{"compound": "Mg4Mn3O16Ru3", "space_group": "Amm2", "method": "ML-r2SCAN+U, with HSE06's ε∞", "static dielectric constant": 15.2}
{"compound": "Ba2CrIO6", "space_group": "P1", "method": "ML-r2SCAN+U and PBEsol+U", "static dielectric constant": 17.5}
{"compound": "Cr5InS8", "space_group": "P1", "method": "ML-r2SCAN meta-GGA", "static dielectric constant": 19.5}
{"compound": "magnesium gallium sulfide", "space_group": "I-4", "method": "ML-r2SCAN meta-GGA", "static dielectric constant": 7.8}
{"compound": "K2O8Ru3", "space_group": "C2/m", "method": "ML-r2SCAN meta-GGA", "static dielectric constant": 14.5}
{"compound": "F5KTc", "space_group": "C2/c", "method": "ML-r2SCAN and HSE06", "static dielectric constant": 5.41}
{"compound": "Ca2LaTlS5", "space_group": "Cmc21", "method": "ML-r2SCAN and r2SCAN+rVV10", "static dielectric constant": 22.6}
{"compound": "Cl5CoKMg", "space_group": "C2/c", "method": "ML-r2SCAN+U+rVV10 and HSE06", "static dielectric constant": 5.82}
{"compound": "C18H24O2", "space_group": "P-1", "method": "ML-r2SCAN meta-GGA", "static dielectric constant": 3.66}
{"compound": "Se4SiTe", "space_group": "C2/m", "method": "ML-r2SCAN and r2SCAN+rVV10", "static dielectric constant": 45.4}
{"compound": "GaGe3N5", "space_group": "Pm", "method": "ML-r2SCAN meta-GGA", "static dielectric constant": 9.9}
{"compound": "AsInMgS", "space_group": "Pca21", "method": "ML-r2SCAN+rVV10", "static dielectric constant": 9.5}